Estimated by a model fitted to DFT

MoSi2(110) [I4/mmm]/Cr2AlC(0001) [P63/mmc] interface by estimated r2SCAN+rVV10 → separation work 5.09 J/m²
P63/mcm Ta5N6(0001) on Pm-3m LaPd3(111) by estimated r2SCAN+rVV10 → separation work 2.62 J/m²
Cr5B3(001) [I4/mcm]/Ni2In3(0001) [P-3m1] interface by estimated r2SCAN+rVV10 → separation work 3.33 J/m²
PtSe2(0001) [P-3m1]/Zr(10-10) [P63/mmc] interface by estimated r2SCAN+rVV10 → separation work 2.44 J/m²
YSi2(001) [I41/amd]/SrSnO3(010) [Pnma] interface by estimated r2SCAN+rVV10 (remark: this method failed a lab check: work of separation) → separation work 2.13 J/m²
MgB-terminated aluminium diboride-structured MgB2(10−14) covered by Cd(0001) by estimated r2SCAN+rVV10 (remark: this method has passed no lab check, and failed one on pairs that react) → ideal work of separation (W_sep) 1.38 J/m²
Cu15Si4(110) [I-43d]/Os(10-11) [P63/mmc] interface by estimated r2SCAN+rVV10 → separation work 4.89 J/m²
NbP(001) [I41md]/B4C(010) [Cm] interface by estimated r2SCAN+rVV10 (remark: this method failed a lab check: work of separation) → separation work 4.48 J/m²
SrMg(110) [Pm-3m]/PdTe(10-10) [P63/mmc] interface by estimated r2SCAN+rVV10 → separation work 2 J/m²
HfRu(100) [Pm-3m]/GeAsSe(001) [Pnna] interface by estimated r2SCAN+rVV10 (remark: this method failed a lab check: work of separation) → separation work 2.74 J/m²
YB6(110) [Pm-3m]/VB2(10-12) [P6/mmm] interface by estimated r2SCAN+rVV10 → separation work 3.73 J/m²
SrSn2As2(0001) [R-3m]/WC(10-11) [P-6m2] interface by estimated r2SCAN+rVV10 → separation work 1.91 J/m²
PbS(100) [Fm-3m]/TlBiS2(10-14) [R-3m] interface by estimated r2SCAN+rVV10 → separation work 0.86 J/m²
rutile-structured IrO2(110) covered by Cr(110) by estimated r2SCAN+rVV10 (remark: this method has passed no lab check, and failed one on pairs that react) → ideal work of separation (W_sep) 4.3 J/m²
lithiophosphate-structured Li3PO4(010) covered by Co(0001) by estimated r2SCAN+rVV10 (remark: this method failed a lab check: a work of adhesion's change between two substrates) → ideal work of separation (W_sep) 0.69 J/m²
FeSe2(101) [Pnnm]/CdSnAs2(100) [I-42d] interface by estimated r2SCAN+rVV10 → separation work 0.81 J/m²